Values estimated by a neural network for known or invented materials (not first-principles results).

ML-DFT (r2SCAN) predicts that the (010) surface of Be2BVN4 (No. 14) has an ionization potential of 5.8 eV.

ML-r2SCAN+rVV10 predicts that the (010) surface of Sr6PSe3S3O4 (No. 42) has an ionization potential of 3.9 eV.

ML-r2SCAN+rVV10 gives the (11-2) surface of LiGeSi3As4 (No. 8) an ionization potential of 5.0 eV.

ML-DFT (r2SCAN) gives the (100) surface of CuMg2AlTe4 (No. 82) an ionization potential of 5.2 eV.

ML-r2SCAN+rVV10 gives the (100) surface of NaLi3TiTeS3 (No. 62) an ionization potential of 5.3 eV.

ML-r2SCAN+rVV10 gives the (210) surface of Rb2AcNpSe4 (No. 10) an ionization potential of 3.6 eV.

ML-DFT (r2SCAN) gives the (110) surface of Mg2NbN3 (No. 40) an ionization potential of 4.8 eV.

ML-r2SCAN+U gives the (011) surface of Ti2Co(AsO4)2 (No. 2) an ionization potential of 6.5 eV.

ML-DFT (r2SCAN) predicts that the (211) surface of Ag2V3O8 (No. 100) has an ionization potential of 6.0 eV.

ML-DFT (r2SCAN) predicts that the (201) surface of Li6Sn2O7 (No. 15) has an ionization potential of 5.5 eV.

ML-DFT (r2SCAN) predicts that the (11-20) surface of CdGa12P12S (R3) has an ionization potential of 5.6 eV.

ML-DFT (r2SCAN) predicts that the (101) surface of Cs2HfMo3O12 (No. 15) has an ionization potential of 7.0 eV.

ML-DFT (r2SCAN) gives the (110) surface of Ca2OBr2 (No. 72) an ionization potential of 6.3 eV.

ML-r2SCAN+rVV10 predicts that the (10-14) surface of NaScS2 (No. 166) has an ionization potential of 5.5 eV.

ML-DFT (r2SCAN) predicts that the (11-1) surface of LaAgTe2 (No. 14) has an ionization potential of 5.1 eV.

ML-r2SCAN+rVV10 gives the (001) surface of Se5O4F22 (No. 88) an ionization potential of 10.3 eV.